* La₅Bi₃S in P6₃/mcm, #193: ML-r²SCAN vibrational free energy (1000 K) -529 meV/atom
* BaNi2Si2 in I4/mmm: ML-r²SCAN largest spin moment within a sphere 0.22 μB
* DyCu4B in Amm2: ML-r²SCAN (remark: 4f moments left out) magnetisation 0.019 T
* Y₂ScIn in P4/mmm, #123: ML-r²SCAN reflectance (633 nm) 57.1 %
* RhPSe₃S in P1, #1: ML-r²SCAN+rVV10 and r²SCAN hole polaron mass 0.98 m_e
* Zn₃RhGa₃Sn₂ in P-62m, #189: ML-r²SCAN daylight through a 10 nm film 12.4 %
* ThOSe in P4/nmm, #129: ML-r²SCAN vibrational free energy (1000 K) -356 meV/atom
* CsW3Br3Cl4 in P-31c: ML-r²SCAN+U+rVV10 gap slope with pressure -35 meV/GPa